# Values estimated by a neural network for known or invented materials

| Formula | Space group | System | Method | Remark | Result |
|---|---|---|---|---|---|
| P4/mmm TiAlN2(110) [rock salt (100)] on R-3m NaInS2(10-14) | - | - | ML-r²SCAN+rVV10 | this method failed a lab check | work of separation 0.9 J/m² |
| Zr3ErO | Cmcm | (130) surface | ML-DFT (r2SCAN) | - | adsorption energy of O by r2SCAN -3.7 eV |
| La2Sn2O7 | Fd-3m | - | ML-DFT (r2SCAN) | - | predicted band gap 3.4 eV |
| 1L PbI2 contacted by Ru(10-10) | - | - | ML-r²SCAN+rVV10 | - | unrelaxed work of separation 1.0 J/m² |
| SbLaNi4Si2 | P-6m2 | - | ML-DFT (r2SCAN) | - | shear modulus 53 GPa |
| Ta4O5 | P42/nmc | (201) surface | ML-DFT (r2SCAN) | - | adsorption energy of H by r2SCAN -0.9 eV |
| BaSnGeSbSc | P42 | temperature: 300 | ML-DFT (r2SCAN) | - | mean lattice thermal conductivity with one isotope of each element at 300 K by the Boltzmann equation in r2SCAN 0.8 W/(m K) |
| Al0.8125Ga0.1875As0.875Sb0.125/Mg0.3125Hg0.6875S heterojunction, (001) orientation, at the in-plane lattice constant of MgS | - | - | ML-HSE06 + spin-orbit coupling | this method failed a lab check | electron barrier from the first layer into the second -1.1 eV |
| Ca3Ag8In | R3m | - | ML-r²SCAN, from the Fermi surface | - | mean plasma frequency 3.9 eV |
| CsAl3P6O20 | P2 | - | ML-DFT (r2SCAN) | - | electronic permittivity by r2SCAN 2.4 |
| Ge/Al0.1875Ga0.8125As0.8125P0.1875 on GaAs(001) | - | - | ML-HSE06 + spin-orbit coupling | this method failed a lab check | electron barrier from the first layer into the second 0.2 eV |
| Ca3Ge3Ga | Cmcm | - | ML-DFT (r2SCAN) | - | predicted band gap 0.0 eV |
| Al3AsP2 | P31m | - | ML-hybrid DFT (HSE06) | - | predicted band gap 2.2 eV |
| interface between a-Hf0.7Si0.3O1.71N0.19 and GaN | - | - | ML-r²SCAN with hybrid band edges | a learned potential made the glass; this method failed a lab check | electron barrier 2.2 eV |
| Mg2Sn2AsP3 | C2 | In substituting for Sn | an ML model of the study of a defect (r²SCAN+rVV10, against HSE06's band edges) | further charges may be stable | defect's formation energy in mid-gap, under the growth that favours it 0.7 eV |
| a-Zn0.46In0.31Ti0.23O1.385 | - | - | ML-r²SCAN+rVV10 | a learned potential made the glass | formation energy -2.1 eV/atom |
| SeSn2 | I4/mcm | (110) surface | ML-DFT (r2SCAN) | - | surface energy 0.3 J/m² |
| CsScZr2N4 | C2/c | - | ML-r²SCANh | - | static permittivity 42 |
| Na10Lu10O19 | C2 | (100) surface | ML-DFT (r2SCAN) | - | surface energy 0.7 J/m² |
| amorphous Mo51Hf49 oxynitride with 50% N | - | - | ML-DFT (r2SCAN) | a learned potential made the glass | static dielectric constant 25 |
| GeTe2 | P21/c | Te vacancy, in the growth that favours it most | ML-r²SCAN+rVV10 with HSE06 band edges | further charges may be stable | formation energy with Fermi level in mid gap 0.9 eV |
| ReSi on 6H-SiC(0001) | - | - | ML-DFT (r2SCAN) | - | interface energy 2.0 J/m² |
| a-Al0.55Si0.25Mg0.14Ti0.06O1.585 | - | - | ML-DFT (r2SCAN) | a learned potential made the glass | predicted gap with tail states 3.3 eV |
| 1L HfSe2 contacted by Sn(101) | - | - | ML-r²SCAN+rVV10 with HSE06 band edges | this method failed a lab check | electron barrier 0.2 eV |